1. Ca₂HBr₂F [P4̄m2]: ML-r²SCAN+rVV10 effective mass of a hole (m*_h) 2.3 m_e
2. Gd₂Zn₂O₅ [C222₁]: ML-r²SCAN effective mass of a hole (m*_h) 1.6 m_e
3. CrGeWO₆ [P4₂nm]: ML-r²SCAN+U effective mass of a hole (m*_h) 4 m_e
4. CaPdCl₄ [I4/mcm]: ML-r²SCAN effective mass of a hole (m*_h) 4 m_e